Estimated by a model fitted to DFT

Q: What does estimated DFT-HSE06 give for a C–Co defect pair (C_O–Co_i) in o-HfO2 (space group #29) (remark: shallow levels aren't counted)?
A: The trap level Et − Ev (5+/7+) is 2.01 eV.